A fitted model's guesses for known or invented materials (not first-principles results).

| crystal | space group | theory | result |
|---|---|---|---|
| Sr7CaY16Pt8O40 | P42/mmc, No. 131 | ML-DFT (r2SCAN) | r²SCAN energy gap without spin-orbit interaction 1.63 eV |
| KRe3S4Cl2 | P-1, No. 2 | ML-r2SCAN+rVV10 | Poisson's ratio 0.274 |
| Ba2SrNb3Sb2PO18 | Pm | ML-DFT (r2SCAN) | predicted minimum direct energy gap 3.21 eV |
| Bi8In3IrTa3OsO28 | P1, No. 1 | ML-hybrid DFT (HSE06) | mass density 9.4 g/cc |